Estimates, from a fitted model

# ML-estimated Debye temperature Θ_D [kelvins]; ML-estimated formation enthalpy per atom [eV atom⁻¹]; ML-estimated shear modulus [GPa]; ML-estimated thermal conductivity κ [W/mK]
Ba4Li2Te8: 164 -1.39 15.0 1.97
Au0.4Al1.6O3 (Fdd2): 621 -2.80 100 6.8
Hf2C: 321 -0.84 77 31.2
NdTlIn2: 172 -0.51 23.2 35.3
Ce$_{0.96}$La$_{0.04}$AgP$_2$: 297 -0.91 45.0 2.70
Zn$_{0.01}$Mg$_{0.99}$As$_4$: 274 -0.28 26.7 2.37
K4SrV2O8: 325 -2.55 21.0 1.44
Ho6PdTe2 (P-62m, No. 189): 183 -0.97 26.5 3.26